Estimates, from a fitted model

For each compound: ML-estimated volume per atom [Å³]; ML-estimated bulk modulus [GPa]; ML-estimated Debye temperature [K]; ML-estimated Hill shear modulus [GPa]
RbNd2Na3Te5 (Cmcm, no. 63) is 34.8 23.0 170 13.5
WIr21Fe5 is 13.84 312 370 173
KFeCuF6 is 13.85 41.0 320 21.2
LaLi4 is 26.0 16.8 210 6.1
CeAu2Br6 is 31.1 18.0 110 7.1
Zn2Ge3Sr4WO15 is 14.33 93 380 38.4
CuCaGe4O10 is 12.20 103 440 41.4
La9.5Tb0.5Ga5Br4 (I4/mcm, no. 140) is 28.7 52 210 24.9